Estimates for ideal, clean interfaces

When Pb(110) (Fm-3m) covered by Pt2Ge(10-10) (P-62m) is calculated with surrogate r2SCAN+rVV10, the work of separation is 1.97 J/m².
When KPrTe2(10-14) (R-3m) covered by Ta4AlC3(0001) (P63/mmc) is calculated with surrogate r2SCAN+rVV10 (remark: this method failed a lab check: work of separation), the work of separation is 1.34 J/m².
We ran surrogate r2SCAN+rVV10 on Pm-3m SrMg(111) on P6/mmm CoSn(20-21) and found that its work of separation is 1.91 J/m².
We ran surrogate r2SCAN+rVV10 on AlNbO4(20-1) (C2/m) covered by SrMg2Bi2(10-11) (P-3m1) and found that its work of separation is 0.59 J/m².
We ran surrogate r2SCAN+rVV10 on Cu3TaSe4(100) (P-43m) covered by SrZrO3(101) (Pnma) and found that its work of separation is 1.07 J/m².
When Cs2SnCl6(100) (Fm-3m) covered by Nb3Te(110) (Pm-3n) is calculated with surrogate r2SCAN+rVV10 (remark: this method failed a lab check: work of separation), the work of separation is 0.59 J/m².
We ran surrogate r2SCAN+rVV10 on CrN(100) (Fm-3m) covered by VTc(100) (Pm-3m) (remark: this method failed a lab check: work of separation) and found that its work of separation is 4.45 J/m².
We ran surrogate r2SCAN+rVV10 on Pnma ZrPtGe(100) on Pa-3 PdAs2(110) and found that its work of separation is 3.09 J/m².
When Fm-3m Au(100) on Pm-3n W(111) is calculated with surrogate r2SCAN+rVV10, the work of separation is 4.31 J/m².
We ran surrogate r2SCAN+rVV10 on InBi(001) (P4/nmm) covered by HoRh(100) (Pm-3m) and found that its work of separation is 2.38 J/m².
When OsSb2(101) (Pnnm) covered by NbN(100) (Fm-3m) is calculated with surrogate r2SCAN+rVV10 (remark: this method failed a lab check: work of separation), the work of separation is 2.1 J/m².
We ran surrogate r2SCAN+rVV10 on Pnma NiGe(101) on Pnnm CaBr2(110) (remark: this method failed a lab check: work of separation) and found that its work of separation is 0.42 J/m².
When ScSe(100) (Fm-3m) covered by ThTe(100) (Pm-3m) is calculated with surrogate r2SCAN+rVV10, the work of separation is 1.9 J/m².
When Ti(10-10) (P63/mmc) covered by TiB2(10-12) (P6/mmm) is calculated with surrogate r2SCAN+rVV10, the work of separation is 6.06 J/m².
When SrTiO3(110) (Pm-3m) covered by Si(110) (Fd-3m) is calculated with surrogate r2SCAN+rVV10, the work of separation is 1.74 J/m².
When VB2(10-12) (P6/mmm) covered by Nb5Te4(110) (I4/m) is calculated with surrogate r2SCAN+rVV10, the work of separation is 1.9 J/m².